# Machine-learning estimates for real and hypothetical materials

F-43m GaAs(110) on P-3m1 Mg3Sb2(0001), fit 2 by ML-r2SCAN+rVV10 (remark: this method failed a lab check) -> work of separation 0.7 J/m²
Cd0.6875Zn0.3125Se0.125Te0.875/Zn0.125Cd0.25Mg0.625Te on CdTe(001) by ML-HSE06 with spin–orbit coupling (remark: this method failed a lab check) -> hole barrier from the first layer into the second 0.4 eV
yttrium oxide Y₅O₆ (C2/m), (131) surface by ML-r2SCAN -> surface energy 1.0 J/m²
Be₅Te₃O₂ (I4̄m2) by ML-r2SCAN+rVV10 -> mean lattice thermal conductivity with one isotope of each element at 300 K by the Boltzmann equation in r2SCAN 27 W/(m K)
intermetallic MgHfPd₄Zn₂ (P4/mmm) by ML-r2SCAN -> formation energy -0.7 eV per atom
lanthanum nickel antimonide La₂NiSb (P2/m), (201) surface by ML-r2SCAN+rVV10 -> work function 3.2 eV
CuHBS3O12 (P1) by ML-HSE06 -> electronic permittivity 2.5
Ta3Nb3Al5Ga5O24 (Cmcm) by ML-PBEsol+U -> electronic permittivity 5.3
MgGaON (Pca21), interstitial Li by an ML model of the study of a defect (r2SCAN, against HSE06's band edges) (remark: further charges may be stable) -> defect's formation energy in mid-gap, under the growth that favours it 0.5 eV
SrYAsSe (R3m) by ML-r2SCAN+rVV10 (remark: without LO-TO splitting) -> highest zone-center phonon frequency 202 cm⁻¹
intermetallic Ir₃PdGa₂(111) slab (P4̄m2) by ML-r2SCAN -> work function 5.0 eV
indium titanium nitride In₂Ti₅N₄ (P3̄m1) by ML-r2SCAN -> bulk modulus 173 GPa
Sr₁₀Cr₄N₇F₇ (R3̄) by ML-r2SCANh -> formation energy -2.1 eV per atom
Cu₃TaSe₂S₂ (Cmm2) by ML-r2SCAN (remark: without LO-TO splitting) -> highest zone-center phonon frequency 406 cm⁻¹
Pb₃FeSb₁₂Te₁₆(022̄1) slab (R3m) by ML-r2SCAN+rVV10 -> surface energy 0.4 J/m²
bismuth tin selenide Bi₂Sn₆Se₉ (Cmcm) by ML-r2SCAN+rVV10 -> hole mass 0.24 m_e